Machine-learning estimates, not calculations

At the ML-estimated HSE06 hybrid DFT level, the Zn(Al)–Zr(Al) complex in wurtzite aluminium nitride (remark: shallow levels aren't counted) shows a charge-state transition level (+/0) referenced to the VBM of 0.4 eV.
According to estimated HSE06 hybrid DFT, Ca on Hf's site next to Zr on Hf's site in HfO2 (Pca21) has a pairing energy for (Ca(Hf)–Zr(Hf))[+] formed from Ca(Hf)[0] + Zr(Hf)[0] + h⁺ (positive means attraction) of 0.26 eV.